- CdZnTe$_{2}$(100) [zincblende (110)] covered by AlB2-type YSi$_{2}$(10$\bar{1}$1), lattice match 4: ML-r²SCAN+rVV10 with HSE06 band edges (remark: this method failed a lab check) barrier height Φ$_{Bn}$ 0.7 eV
- Fd-3m YPt2(111) on Fm-3m LiI(100): ML-r²SCAN+rVV10 with HSE06 band edges (remark: this method failed a lab check) barrier height Φ$_{Bn}$ 2.2 eV
- KAs(001) covered by NbIr$_{3}$(111): ML-r²SCAN+rVV10 with HSE06 band edges (remark: this method failed a lab check) barrier height Φ$_{Bn}$ 0.8 eV
- ScF$_{3}$(110) covered by bcc W(100): ML-r²SCAN+rVV10 with HSE06 band edges (remark: this method failed a lab check) barrier height Φ$_{Bn}$ 2.1 eV
- ZnF$_{2}$(101) covered by cubic La(111): ML-r²SCAN+rVV10 with HSE06 band edges (remark: this method failed a lab check) barrier height Φ$_{Bn}$ 0.7 eV
- cubic ZnS(110) covered by TiN(100): ML-r²SCAN+rVV10 with HSE06 band edges (remark: this method failed a lab check) barrier height Φ$_{Bn}$ 0.9 eV
- NaCl(100) covered by LiPb(01$\bar{1}$2): ML-r²SCAN+rVV10 with HSE06 band edges (remark: this method failed a lab check) barrier height Φ$_{Bn}$ 1.7 eV
- Se(10$\bar{1}$0) covered by TaO$_{2}$(100): ML-r²SCAN+rVV10 with HSE06 band edges (remark: this method failed a lab check) barrier height Φ$_{Bn}$ 1.1 eV
- cubic C(110) covered by ZrRu(111), lattice match 3: ML-r²SCAN+rVV10 with HSE06 band edges (remark: this method failed a lab check) barrier height Φ$_{Bn}$ 4.3 eV
- CaZnF$_{4}$(001) covered by Ni$_{3}$Si(100): ML-r²SCAN+rVV10 with HSE06 band edges (remark: this method failed a lab check) barrier height Φ$_{Bn}$ 2.1 eV
- NaF(100) covered by CoSi$_{2}$(111): ML-r²SCAN+rVV10 with HSE06 band edges (remark: this method failed a lab check) barrier height Φ$_{Bn}$ 3.6 eV
- Fm-3m LaTe(100) on P42/nmc HfO2(101), fit 2: ML-r²SCAN+rVV10 with HSE06 band edges (remark: this method failed a lab check) barrier height Φ$_{Bn}$ 1.0 eV
- Cu$_{2}$ZnGeSe$_{4}$(101) covered by Zr$_{3}$Al$_{3}$C$_{5}$(0001): ML-r²SCAN+rVV10 with HSE06 band edges (remark: this method failed a lab check) barrier height Φ$_{Bn}$ 0.2 eV
- YPO$_{4}$(100) covered by Na(100), lattice match 2: ML-r²SCAN+rVV10 with HSE06 band edges (remark: this method failed a lab check) barrier height Φ$_{Bn}$ 2.0 eV
- MgSc$_{2}$S$_{4}$(110) covered by 1T'-MoTe$_{2}$(001): ML-r²SCAN+rVV10 with HSE06 band edges (remark: this method failed a lab check) barrier height Φ$_{Bn}$ 0.9 eV
- tetragonal HfO$_{2}$(100) covered by TiSi(001): ML-r²SCAN+rVV10 with HSE06 band edges (remark: this method failed a lab check) barrier height Φ$_{Bn}$ 2.0 eV